Properties predicted by machine learning for possibly hypothetical materials (not calculations):

interface of LaSc0.25Al0.75O3 with LaGa0.75Al0.25O3 on a (001) LaScO3 substrate; an ML model of a dielectric-dependent hybrid + SOC (remark: this method failed a lab check); ΔEv (first layer relative to the second layer) -0.06 eV
single-layer ZrS2 on a Cr(110) electrode; ML-r2SCAN+rVV10 with HSE06 band edges (remark: this method failed a lab check); Ec − EF at the interface 0.65 eV
film of ZrCr2 on InAs(110); ML-r2SCAN with HSE06 band edges (remark: this method failed a lab check); Ec − EF at the interface -0.45 eV
Na2CeCu2Te4 (#12); ML-HSE06; predicted band gap 0.55 eV
Ba5Ga6Te14 (Cmc21), Si on Ga's site; an ML model of the study of a defect (r2SCAN, against HSE06's band edges) (remark: further charges may be stable); E_f(defect) at EF = (EV + EC)/2 for the most favorable chemical potentials 0.45 eV
Cs2NaNbOCl5 (#107); ML-r2SCAN; predicted band gap 1.50 eV
Cu5Ge (P-3m1), (0001) surface; ML-r2SCAN; vacuum work function 4.77 eV
SrRhPt (#12); ML-r2SCAN; ωp 3.29 eV